Estimates from a network trained on simulations for possibly hypothetical materials:

ML-r2SCAN gives LiMgCuGa (F-43m) a heat of formation of -0.2 eV per atom. ML-r2SCAN+rVV10 with HSE06 band edges predicts that R-3c Al2O3(01-12) on Pnma SrZnO2(001) has a valence band offset ΔE_v (positive if lower in SrZnO2) of -0.9 eV. ML-r2SCAN predicts that trigonal CsCO2 (P3_121) has a low-frequency dielectric constant of 5.8. ML-r2SCAN gives Ta2FeB2 (P4/mbm) an electrical resistivity at 300 K of 34 uOhm cm. ML-r2SCAN gives crystalline NbTa on amorphous HfO2 with 4.5 O/nm² between them (remark: a learned potential made the glass) an unrelaxed W_ad of 3.0 J m⁻². ML-HSE06 predicts that PbY2Si2Se8 (Pmm2) has an estimated band-gap energy of 2.5 eV. ML-r2SCAN predicts that monoclinic K2CeNpN4 (P2/m) has a K_0 of 84 GPa. ML-r2SCAN+rVV10 predicts that the (11-20) surface of Na3Ag3Bi2 (R-3m) has a surface energy σ of 0.5 J m⁻². ML-HSE06 gives the (11-1) surface of monoclinic LaCdB5O10 (P2_1/c) (from the bulk band edges) an ionization energy of 7.9 eV. ML-r2SCAN with hybrid band edges predicts that Ga2Ti2O7/InSb (remark: a learned potential made the glass; this method failed a lab check) has a conduction-edge offset (barrier for electrons) of 2.1 eV. ML-r2SCAN gives triclinic KMnTiSe3 (P-1) an average electron effective mass of 2.4 m_0. ML-HSE06 + spin-orbit coupling gives the AlAs/InGaP (In fraction 0.6875) heterojunction on InP(110) (remark: this method failed a lab check) a conduction band offset ΔE_c (positive if lower in AlAs) of -0.5 eV. ML-r2SCAN with hybrid band edges predicts that amorphous Si0.8La0.2O1.9 on Si (remark: a learned potential made the glass; this method failed a lab check) has a conduction-edge offset (barrier for electrons) of 2.7 eV. ML-r2SCAN gives tetragonal BeZnSi2P4 (I-4) (calculated at 300 K) a lattice contribution to thermal conductivity in the isotopically pure limit of 43 W/m·K. ML-r2SCAN+rVV10 gives orthorhombic PbGe3Se4 (Pmc2_1) a hole effective mass m_p* of 0.6 m_0. ML-DD-RSH-CAM predicts that the F_{S} defect in orthorhombic Si4S9 (Pca2_1) (remark: further charges may be stable) has a charge-state transition level (0/−) referenced to the VBM of 2.7 eV. an ML model of a learned potential gives amorphous Sr33.8Mg17.4O43.9N4.9 a density ρ of 4.0 g cm⁻³. ML-r2SCAN+rVV10 with HSE06 band edges gives the Co_{Ca} defect in olivine-type Ca2SiSe4 (remark: further charges may be stable) a charge-state transition level (0/−) referenced to the VBM of 2.6 eV. ML-r2SCAN predicts that the (0001) surface of rhombohedral LaScBr2F4 (R32) has an ionization energy of 8.1 eV. ML-r2SCAN gives NaSc2TiBO8 (P-1) (at 300 K) a lattice contribution to thermal conductivity in the isotopically pure limit of 2.7 W/m·K. ML-HSE06 gives Li2PtRh2O6 (C2/m) an estimated band-gap energy of 3.2 eV. ML-r2SCAN+rVV10 gives the neutral v_{S} defect in rhombohedral PbCd4S5 (R3m) (S-rich limit) a defect formation energy of 2.4 eV. ML-r2SCAN+rVV10 with HSE06 band edges gives Fm-3m Ag(110) on R32 Ga7Te10(01-12) (remark: this method failed a lab check) an n-type Schottky barrier height of 0.8 eV. ML-r2SCAN predicts that the (311) surface of cubic Ta2InOs (Fm-3m) has a surface energy σ of 1.4 J m⁻². ML-r2SCAN+rVV10 predicts that TiAl(101) on GeO2(101) (rutile structure) (remark: this method failed a lab check) has an ideal work of separation of 3.6 J m⁻². ML-r2SCAN gives the neutral v_{Ni} defect in orthorhombic AlNi6Ga5 (Cmmm) (Ni-rich limit) a defect formation energy of 0.5 eV. ML-r2SCAN+rVV10 with HSE06 band edges gives the Pm-3m RbCaF3(100)/Fm-3m AgBr(100) heterointerface a valence band offset ΔE_v (positive if lower in AgBr) of -3.7 eV. ML-HSE06 + spin-orbit coupling predicts that the GaAsSb (Sb fraction 0.3125)/AlGaAs (Al fraction 0.875) heterojunction on Al0.8125Ga0.1875As(001) (remark: this method failed a lab check) has a valence band offset ΔE_v (positive if lower in Al0.875Ga0.125As) of 1.0 eV. ML-r2SCAN with HSE06 band edges predicts that the Mn_{Zr} defect in monoclinic Y2Zr2O7 (C2/m) (remark: further charges may be stable) has a charge-state transition level (0/−) referenced to the VBM of 2.9 eV. ML-r2SCAN predicts that amorphous Y72B17Sn11 (remark: a learned potential made the glass) has a density ρ of 4.7 g cm⁻³. ML-r2SCAN predicts that Ba2Ca3Mg3Sc10Zn2 (Ima2) has an estimated band-gap energy of 0.0 eV. ML-r2SCAN predicts that Al2O3 with a crystalline Fe3Ni overlayer (remark: a learned potential made the glass; this method failed a lab check) has an EWF of 4.6 eV.